monoclinic Rb2TeCl6 (P21/c) by ML-r2SCAN and r2SCAN+rVV10 -> static dielectric constant 6.5
NiTiO3 (I4/m) by ML-r²SCAN -> static dielectric constant 16
TaMn2NbFe2O12 (Fm-3m) by ML-r²SCAN -> static dielectric constant 47
Nd2Se2Te (P-3m1) by ML-r²SCAN -> static dielectric constant 16
trigonal SrLi4Ti4Bi6O20 (P3c1) by ML-r²SCAN -> static dielectric constant 56
monoclinic In2O2(C4O4) (C2/m) by ML-r2SCAN and r2SCAN+rVV10 -> static dielectric constant 8
Er2GeS5 (C2/c) by ML-HSE -> static dielectric constant 13
Ba4Ge3S10 (I4/mmm) by ML-r2SCAN and r2SCAN+rVV10 -> static dielectric constant 13
monoclinic Ba2Cu2HfS5 (C2/m) by ML-PBE0 -> static dielectric constant 22
Cu(BF4)2 (P1) by ML-r²SCAN -> static dielectric constant 4.1
rhombohedral NaIO3 (R3m) by ML-r²SCAN -> static dielectric constant 8
orthorhombic CuTi2O5 (Cmcm) by ML-r2SCAN+U -> static dielectric constant 23